Task: estimate the ML-r²SCAN+rVV10 with HSE06 band edges result for a LaInO3(110)/cubic ZnS(100) heterostructure.
Answer: valence offset (film less substrate) -1.3 eV

Q: What does ML-r²SCAN give for Lu3Sc2V6BiO24 [P-1]?
A: The hole mass is 7 m_e.

Task: estimate the ML-r²SCAN result for 90.5La2O3-9.5MgO glass (mol%) (remark: a learned potential made the glass).
Answer: static dielectric constant 26

Task: estimate the ML-r²SCAN result for the (20-1) surface of CeSm2Fe2 [C2/c].
Answer: work function 2.8 eV

Task: estimate the ML-r²SCAN with HSE06 band edges result for a film of NbO on c-BN(110) (remark: this method failed a lab check).
Answer: electron barrier 3.9 eV

Task: estimate the ML-r²SCAN result for the (20-1) face of Cr2ZrSe4 [C2/m].
Answer: adsorption energy of CH3 by r2SCAN 0.8 eV

Q: What does ML-RPBE give for the (001) face of Y5Pd2Bi [I4/mcm]?
A: The adsorption energy of O by RPBE is -3.2 eV.

Q: What does ML-r²SCAN+rVV10 give for 43.4Al2O3-20.5Nb2O5-36.1TiO2 glass (mol%) (remark: a learned potential made the glass)?
A: The density is 3.9 g/cm³.

Task: estimate the ML-r²SCAN result for the B–Hf exchange defect in LaHfBO5 [P31] (charge: 0).
Answer: energy to exchange two nearby atoms 3.2 eV

Q: What does ML-r²SCAN give for Sr3Au/Al2O3 (remark: a learned potential made the glass; this method failed a lab check)?
A: The effective work function is 3.3 eV.

Q: What does ML-r²SCAN give for a dilute solid solution of gallium in Hf [Im-3m]?
A: The heat of solution from its element is -0.6 eV.

Task: estimate the ML-r²SCAN result for Ag2Nb2(P2O7)3 [P63/m].
Answer: bulk modulus 44 GPa

Q: What does an ML model of a learned potential give for Sb16Ge20Te50Se14 glass?
A: The density is 5.4 g/cm³.

Q: What does ML-r²SCAN+rVV10 give for RbZnSn3 [Cmcm]?
A: The bulk modulus is 37 GPa.

Q: What does ML-r²SCAN give for LaY3Mo8 [R3m]?
A: The shear modulus is 35 GPa.

Q: What does ML-r²SCAN give for non-crystalline Ta44Hf56 (ρ = 2.735 g/cm³) (remark: a learned potential made the glass)?
A: The static dielectric constant is 18.

Q: What does ML-r²SCAN+rVV10 with HSE06 band edges give for a monoclinic HfO2(10-1)/Ca2ZnN2(001) heterostructure, lattice match 3?
A: The valence offset (film less substrate) is -2.9 eV.

Task: estimate the ML-r²SCAN+rVV10 with HSE06 band edges result for 4H SiC(10-10) covered by Rh(111) (remark: this method failed a lab check).
Answer: electron barrier 1.9 eV

Q: What does ML-r²SCAN+rVV10 give for a Nb3Ge(111)/KLaS2(0001) junction (remark: this method failed a lab check)?
A: The work of separation is 0.8 J/m².

Task: estimate the ML-r²SCAN+D3 result for Sb39Te61 glass (remark: a learned potential made the glass).
Answer: formation energy 0.0 eV/atom

Task: estimate the ML-r²SCAN+rVV10 with HSE06 band edges result for ZnSe(110) covered by Ag(100) (remark: this method failed a lab check).
Answer: electron barrier 1.0 eV

Task: estimate the ML-r²SCAN with HSE06 band edges result for a film of WIr3 on Ga2AsP(001) (remark: this method failed a lab check).
Answer: electron barrier 1.0 eV

Task: estimate the ML-HSE06 + SOC result for an AlAs1−xSbx (x = 0.1875)/AlAs heterostructure on GaAs(001) (remark: this method failed a lab check).
Answer: hole barrier from the first layer into the second 0.4 eV

Task: estimate the ML-HSE06 result for the (111) face of SrSiOF4 [Pbcm] (from the bulk band edges).
Answer: ionization energy 8.7 eV

Task: estimate the ML-GGA-PBEsol result for LiFe6Ni3Ge16 [R-3m].
Answer: shear modulus 62 GPa

Q: What does ML-r²SCAN+rVV10 give for P6422 TaSi2(0001) on C2/m Al2O3(100) (remark: this method failed a lab check)?
A: The work of separation is 0.8 J/m².

Task: estimate the ML-r²SCAN+rVV10 with HSE06 band edges result for I41/a BaWO4(001) on Ama2 Sr2SnS4(010).
Answer: valence offset (film less substrate) -2.4 eV

Q: What does ML-r²SCAN+rVV10 give for a HfSi(210)/V2AlC(0001) junction (remark: this method failed a lab check)?
A: The work of separation is 4.2 J/m².

Q: What does an ML model of the study of adsorption in HSE06 (starting from r²SCAN's structures) give for the (30-31) surface of Mg6B2N [P-6m2]?
A: The adsorption energy of OH by HSE06 is -2.0 eV.

Task: estimate the ML-r²SCAN+rVV10 result for 50.6SiO2-20.5Al2O3-28.9ZrO2 glass (mol%) (remark: a learned potential made the glass).
Answer: Young's modulus 96 GPa

Task: estimate the ML-r²SCAN result for SnAs2O7 [Pa-3].
Answer: static permittivity 7

Q: What does ML-r²SCAN give for In2Ti3Si2O13 [P31m]?
A: The electronic permittivity is 4.2.